crystal	space group	case	functional	remark	result
Zr<sub>2</sub>MoSb	P4/mmm	-	ML-DFT (PBEsol)	-	resistivity ρ at 300 K 30.5 μΩ cm
Nb<sub>2</sub>Mg<sub>3</sub>Si	R-3m	-	ML-DFT (r2SCAN)	-	plasma frequency 2.60 eV
ZnNiFe<sub>4</sub>O<sub>8</sub>	R3m	-	ML-PBEsol+U	without LO-TO splitting	highest Γ-point phonon frequency 672 cm-1
Fe<sub>4</sub>S<sub>3</sub>O	P4<sub>2</sub>/nmc	neutral oxygen monovacancy, O-rich	ML-r2SCAN+U	-	formation energy E<sub>f</sub> 4.14 eV
V2Ga3Te3Pd3Rh3	F-43m	-	ML-DFT (r2SCAN)	-	shear modulus 28.6 GPa
SnTe	Pnma	antimony at the tin position	ML-r2SCAN+rVV10 with HSE06 band edges	further charges may be stable	(+/0) CTL above the VBM 0.45 eV
Sr<sub>5</sub>Hf<sub>5</sub>ScN<sub>8</sub>(110) surface	Imm2	-	ML-RPBE	-	adsorption energy of atomic oxygen at the GGA-RPBE level -2.90 eV
Ba<sub>4</sub>Sr<sub>6</sub>In<sub>6</sub>O<sub>19</sub>	Pmma	-	ML-DFT (r2SCAN)	-	ion-clamped dielectric constant (r²SCAN) 4.02
CdPdP	Pnma	-	ML-DFT (r2SCAN)	-	resistivity ρ at 300 K 48 μΩ cm
Ti<sub>2</sub>PoO<sub>6</sub>(100) surface	Pbcn	from the bulk band edges	ML-DFT (r2SCAN)	-	IP 6.31 eV
Mg3Rh4Mn	R-3m	(01-15) surface	ML-DFT (r2SCAN)	-	surface energy 1.97 J/m²
C<sub>14</sub>H<sub>6</sub>S<sub>4</sub>	C2/c	-	ML-r2SCAN and r2SCAN+rVV10	-	total (electronic + ionic) dielectric constant 4.34
C12H13B2N	P-1	-	ML-r2SCAN+rVV10	-	formation energy from the elements -0.05 eV/atom
ordered Ba<sub>0.25</sub>Sr<sub>0.75</sub>S	Cmmm	-	ML-r2SCAN and r2SCAN+rVV10	-	total (electronic + ionic) dielectric constant 11.2
Pt<sub>3</sub>Pb electrode on a-Al<sub>2</sub>O<sub>3</sub>, with 4.5 O/nm² at the interface	-	-	ML-DFT (r2SCAN)	a learned potential made the glass; this method failed a lab check	effective work function of the metal on the dielectric 5.67 eV
YSc4As12Pb7	Pmmn	-	ML-DFT (r2SCAN)	-	resistivity ρ at 300 K 44.7 μΩ cm